Learned estimates of DFT results for possibly hypothetical materials:

gold(111)/copper niobium sulfide (100) Schottky contact by ML-r²SCAN+rVV10 with HSE06 band edges (remark: this method failed a lab check) → ΦBn 1.28 eV